A machine-learned model estimated all of the following values to approximate the stated functional; they are not calculations or measurements. Some random noise has been added.

In this work, the neutral binding energy (referenced to the two isolated neutral defects, positive if pairing is favoured) for the nearest-neighbour configuration of the Sc-on-Zn substitution and the Zn vacancy in ZnSe (F-43m) at the ML-estimated HSE06 level is 2.5 eV.
The dopant segregation energy obtained with ML-estimated r2SCAN for the CoSi2 (fluorite type)/SiGe(001) heterointerface hosting the Pt interstitial (remark: an idealized interface) is -2.6 eV.
With the ML-estimated r2SCAN functional, the interface segregation energy (referenced to the dopant inside the semiconductor, negative if the best interface site attracts it) for an interstitial Zr atom at an interface site in the Hf (hcp)/Si(110) stack (remark: an idealized interface) works out to about -2.40 eV.
Entry for In(101)/rock salt-type LiF(110) with H at a coverage of 0.57 ML between film and substrate (remark: this method failed a lab check: a work of adhesion's change between two substrates): ML-estimated r2SCAN+rVV10 separation energy per unit area (after relaxation, impurity kept on the side that minimizes the energy) = 0.5 J/m2.
The table lists the ML-estimated HSE06 pair stabilization energy (energy saved by combining two neutral defects into a neutral complex) for the Si vacancy adjacent to the C-on-Si substitution in SiGe as about 0.13 eV.
Entry for an overlayer of Cd(0001) on ZrO2(100) (polar orthorhombic hafnia structure) with F at 5.8 atoms per nm² at the buried interface (remark: this method failed a lab check: a work of adhesion's change between two substrates): ML-estimated r2SCAN+rVV10 work of separation (relaxed separated slabs minus the joined interface, per unit area, with the impurity on its preferred side) = 1.6 J/m².
Method: ML-estimated r2SCAN+rVV10; property: separation energy per unit area (after relaxation, impurity kept on the side that minimizes the energy); structure: the Ru(0001)/Ti-ended PbTiO3(100) (tetragonal perovskite structure) junction incorporating 0.75 ML of Cl (remark: this method failed a lab check: a work of adhesion's change between two substrates); value: 0.6 J/m².
Using ML-estimated r2SCAN+rVV10, we find that the work of separation (relaxed, with the impurity staying on whichever surface gives the lower energy) for the interface between Nb(110) and BaO-ended BaTiO3(001) (cubic perovskite structure) containing a sheet density of 9.5e14 N atoms per cm² (remark: this method failed a lab check: a work of adhesion's change between two substrates) is 1.1 J/m2.
Our ML-estimated HSE06 estimate of the binding energy (separated minus paired, all defects neutral) for the first-neighbour pair formed by Co at an interstitial site and S on the Si sublattice in SiGe, ordered as zinc blende (the real alloy is random) is 1.2 eV.
In the ML-estimated r2SCAN description of an interface between Ti and Ge(110) containing a single Pd interstitial (remark: an idealized interface), the segregation energy (negative when the best interface site is more stable than a site inside the semiconductor) is -1.8 eV.
When a layer of Cu(111) on a substrate of TiO2(110) (rutile structure) with 0.21 ML of B sandwiched between them (remark: this method failed a lab check: a work of adhesion's change between two substrates) is treated with ML-estimated r2SCAN+rVV10, the relaxed work of adhesion is 1.5 J/m².
The ML-estimated r2SCAN functional places the relaxed work of separation (impurity left on the energetically preferred surface) for a layer of Zn(0001) on a substrate of TaB(111) (CrB structure) with Mn at a coverage of 3/4 ML sandwiched between them (remark: not checked against measurements) at about 3.5 J/m2.
At the ML-estimated r2SCAN level, the interfacial segregation energy (energy at the preferred interface site, taking the semiconductor interior as zero) for an extra N atom between lattice sites located at the Si(001)/WGe2 boundary (remark: an idealized interface) is -1.29 eV.
Result for the nearest-neighbour configuration of a single vanadium interstitial and Nb on the Ge sublattice in Ge (Fd-3m), ML-estimated HSE06 level, binding energy (cost of moving the two defects far apart, all species neutral): 1.76 eV.
Next is interstitial Au at the boundary between Ge(001) and a film of Ni3Si (remark: an idealized interface), where ML-estimated r2SCAN puts the minimum segregation energy (interface minus semiconductor interior, at the most favourable site) at about -2.57 eV.
